Predictions of a model fitted to DFT for real and hypothetical materials (not first-principles results):

At the ML-r2SCAN+D3 level, Ge0.05As0.06Se0.15S0.74 glass (remark: a learned potential made the glass) shows an estimated E_g (without band tails) of 2.2 eV.
At the ML-HSE06 level, Ge0.17Si0.13Te0.23Se0.47 glass (remark: a learned potential made the glass) shows an estimated E_g (without band tails) of 1.9 eV.
According to ML-r²SCAN, TaSiSrOxNy glass (Ta:Si:Sr = 40:37:23, O:N = 80:20) (remark: a learned potential made the glass) has an estimated E_g including tail states of 3.0 eV.
At the ML-r²SCAN level, amorphous Sc57As43 oxide (remark: a learned potential made the glass) shows an estimated E_g including tail states of 3.8 eV.